Calculated results with some random noise added

| compound | system | functional | remark | (+3/+2) CTL below the CBM [eV] |
|---|---|---|---|---|
| β-Ga₂O₃ | Ge-N pair (Ge_Ga–N_O) | approximate HSE06 | the host may rearrange around Ge_Ga–N_O(+3) | 3.62 |